Ag<sub>2</sub>GeTe<sub>2</sub>S [No. 2] was studied in ML-GW (G₀W₀@r²SCAN), where its predicted electronic band gap equals 0.86 eV.

Dy2GeBr2 [P-3m1] was studied in ML-DD-RSH-CAM with spin-orbit coupling (remark: 4f levels left out), where its predicted electronic band gap equals 0.56 eV.

In2SnTa2S6 [C2/m] was studied in ML-DFT-HSE06, where its predicted electronic band gap equals 0.00 eV.

Within ML-DFT-HSE06, Li<sub>2</sub>CdPO<sub>4</sub>F [No. 62] is found to have a predicted electronic band gap of 5.42 eV.